Machine-learning estimates, not calculations

{"compound": "I4/mmm WSi2(101) on Fm-3m KBr(100)", "method": "ML-r²SCAN+rVV10", "remark": "this method failed a lab check: work of separation", "W_sep [J/m²]": 0.35}
{"compound": "WC-terminated W2C (110) with a Ni (001) overlayer", "method": "ML-r²SCAN+rVV10", "remark": "this method has passed no lab check, and failed one on pairs that react", "W_sep [J/m²]": 4.37}
{"compound": "I41/amd YVO4(100) on I41/amd TbAsO4(100)", "method": "ML-r²SCAN+rVV10", "W_sep [J/m²]": 1.65}
{"compound": "cubic RbH (100) on top of hexagonal BN (0001)", "method": "ML-r²SCAN+rVV10", "W_sep [J/m²]": 0.26}
{"compound": "rhombohedral Sb2Te2Se (0001) on top of hexagonal MnTe (0001)", "method": "ML-r²SCAN+rVV10", "W_sep [J/m²]": 0.32}
{"compound": "cubic V3Si (100) on top of monoclinic MoO2 (010)", "method": "ML-r²SCAN+rVV10", "W_sep [J/m²]": 2.89}
{"compound": "cubic LaPt2 (100) on top of α-Mg3Sb2 (0001)", "method": "ML-r²SCAN+rVV10", "remark": "this method failed a lab check: work of separation", "W_sep [J/m²]": 2.04}
{"compound": "hexagonal LiPd (0001) on top of hexagonal ScB2 (11-20)", "method": "ML-r²SCAN+rVV10", "W_sep [J/m²]": 3.46}
{"compound": "Fm-3m Au(110) on P63mc CdS(0001)B", "method": "ML-r²SCAN+rVV10", "remark": "this method failed a lab check: work of separation", "W_sep [J/m²]": 1.28}
{"compound": "hcp Tl (0001) on top of orthorhombic BaCO3 (100)", "method": "ML-r²SCAN+rVV10", "remark": "this method failed a lab check: work of separation", "W_sep [J/m²]": 0.42}
{"compound": "L12 ScRh3 (111) on top of cubic Ge (111)", "method": "ML-r²SCAN+rVV10", "remark": "this method failed a lab check: work of separation", "W_sep [J/m²]": 2.82}
{"compound": "Ti-terminated PbTiO3 (100) with a Nb (110) overlayer", "method": "ML-r²SCAN+rVV10", "remark": "this method failed a lab check: a work of adhesion's change between two substrates", "W_sep [J/m²]": 2.52}